Machine-learning estimates, not calculations

We ran surrogate r2SCAN on Au on interstitial sites in charge state -1 in Ga2O3 (β-phase) and found that its migration barrier is 0.84 eV.
When the Ni_i defect as a nearest neighbour of one S atom in place of a host C atom in diamond is calculated with surrogate HSE06, the neutral binding energy is 2.37 eV.
When Te on the O sublattice paired with P substituting for O at nearest-neighbour distance in θ-Al2O3 in C2/m is calculated with ML-predicted HSE06, the energy gain upon P_O(+1) + Te_O(+1) → P_O–Te_O(+2) is 1.69 eV.
When a La atom occupying a Hf site paired with interstitial Fe in hafnon, HfSiO4 is calculated with surrogate HSE06 (remark: shallow levels aren't counted), the depth of the 0/-1 level below the CBM is 2.64 eV.
When mobile interstitial Hf in charge state +2 in germanium is calculated with estimated HSE06, the migration barrier is 1.76 eV.
We ran surrogate HSE06 on P at a site normally held by Si paired with Cd substituting for Si at nearest-neighbour distance in quartz (SiO2) in P3221 and found that its binding energy, neutral complex from neutral partners is 6.36 eV.
We ran ML-predicted HSE06 on As substituting for Zr next to Zn replacing a Hf atom in HfZrO4 in Pc (an ordered alloy) and found that its pair binding energy (As_Zr(-1) + Zn_Hf(-2) → As_Zr–Zn_Hf(-3)) is 0.13 eV.
When Ga occupying one O site and an interstitial Co atom on neighbouring sites in cuprite (Cu2O) is calculated with estimated HSE06, the binding energy with pair and constituents neutral is 2.64 eV.